To the reader: each result here is what a machine-learned model estimates the named functional would give, not a calculation or measurement. Some random noise has been added.

The ML-predicted r2SCAN+rVV10 prediction for the relaxed film-substrate work of separation of Nb(110) on Ta-ended TaN(0001) (tungsten carbide structure) with C impurities at 5.2e14 cm⁻² between them (remark: this method has passed no lab check, and failed one on pairs that react) is 5.9 J/m2.
Within the ML-predicted r2SCAN approximation, the relaxed separation energy per unit area for Rh(111) bonded to rock salt-type VN(001) with Mg at a dose of 1.2e15 cm^-2 in between (remark: not checked against measurements) takes the value about 1.27 J/m2.
If you need the relaxed work of separation (cost per unit area of detaching the film, with the impurity on the more favourable face) for TiAl(101)/Hf-ended SrHfO3(010) (orthorhombic perovskite structure) with Al at 3/4 monolayer coverage between film and substrate (remark: not checked against measurements), ML-predicted r2SCAN gives about 0.88 J/m².
ML-predicted r2SCAN+rVV10 puts the relaxed work of separation for Sc(0001) deposited over O impurities at 1.3e15 cm⁻² on CrB-type VB(101) (remark: this method has passed no lab check, and failed one on pairs that react) at 2.4 J/m².
